However they are worded, all statements below give machine-learned estimates of the named method's results, not calculations or measurements. Some random noise has been added.

Evaluating the best-site segregation energy (interface minus semiconductor interior) for Ga occupying one Si site at the interface between Ni and SiGe(110) (remark: an idealized interface) with surrogate r2SCAN gives -0.55 eV.
For reference, the surrogate r2SCAN+rVV10 relaxed interfacial work of separation for ZnWO4(010) (wolframite structure) coated with Sn(100), with 0.20 ML of F at the boundary (remark: this method failed a lab check: a work of adhesion's change between two substrates) is 0.4 J/m2.
System: Si containing S at an interstitial site attached to a monovacancy with four B substituted in its first shell; functional: surrogate HSE06; interstitial detachment energy (cost of moving the added interstitial far from the cluster, all species neutral): 4.86 eV.
As for one B atom in an interstitial position in the first coordination shell of the B interstitial in tetragonal SrTiO3, the neutral binding energy (referenced to the two isolated neutral defects, positive if pairing is favoured) with surrogate HSE06 comes out at -0.3 eV.
The surrogate r2SCAN result for the best-site segregation energy of one Sn atom in place of a host Si atom in the interfacial region of CaGe2/Si(111) (remark: an idealized interface) is about -0.4 eV.
The surrogate HSE06 trap binding energy (last interstitial only, all species neutral, positive if trapped) for an interstitial Ru atom added to a vacancy with one S on neighbouring lattice sites in Si (Fd-3m) is 3.3 eV.
Question: For the complex formed when an extra Pd atom between lattice sites joins a vacancy whose nearest neighbours include four B in Ge, what is the trapping energy (energy released when the neutral cluster binds one more neutral interstitial) in surrogate HSE06? Answer: 2.6 eV.
We consider a defect pair in anatase TiO2 with the Ru_Ti substitutional defect next to an extra Al atom between lattice sites, for which the surrogate HSE06 complex binding energy (sum of the two neutral formation energies minus that of the neutral pair) is about 3.59 eV.
For reference, the surrogate r2SCAN+rVV10 relaxed separation energy per unit area for a layer of K(110) on a substrate of Ta-ended TaN(0001) (tungsten carbide structure) with 12.6 atoms/nm² of Cl sandwiched between them (remark: this method has passed no lab check, and failed one on pairs that react) is about 0.3 J/m2.
The surrogate HSE06 number for the neutral-state binding energy of an extra Ru atom between lattice sites in the first coordination shell of Sb substituting for O in SnO2 is about 1.7 eV.
Method: surrogate r2SCAN; property: segregation energy (negative when the best interface site is more stable than a site inside the semiconductor); structure: an interstitial N atom placed at the ZrC (rock salt)-on-SiGe(001) interface (remark: an idealized interface); value: about -1.60 eV.
For reference, the surrogate r2SCAN interfacial segregation energy (energy at the preferred interface site, taking the semiconductor interior as zero) for substitutional Se at an interface site in the Sb/Ge(110) stack (remark: an idealized interface) is -1.65 eV.
Applied to C at a site normally held by O adjacent to Cu at a site normally held by Si in orthorhombic Si2N2O, surrogate HSE06 gives the pairing energy (isolated neutral defects minus neutral pair, positive if bound) as 2.6 eV.
Result for one Bi atom in place of a host Ge atom where W meets Ge(111) (remark: an idealized interface), surrogate r2SCAN level, energy of segregation (dopant at the optimal interface site minus dopant in the semiconductor): -1.1 eV.
Property: binding energy (separated minus paired, all defects neutral); system: substitutional N on the S site as a nearest neighbour of a single C atom replacing S in monolayer MoS2; surrogate HSE06 value: about 1.11 eV.
The entry for baddeleyite-type ZrO2(111) coated with RuAl(110), with a sheet density of 4.0e14 P atoms per cm² at the boundary (remark: not checked against measurements) records the surrogate r2SCAN film-substrate work of separation (including relaxation, with the impurity remaining on the surface where it is more stable) as about 0.1 J/m².
Property: pairwise binding energy; system: Ga occupying one Si site directly beside Ga at a site normally held by Si in SiGe, ordered as zinc blende (the real alloy is random) (remark: all defects neutral); surrogate HSE06 value: 0.36 eV.
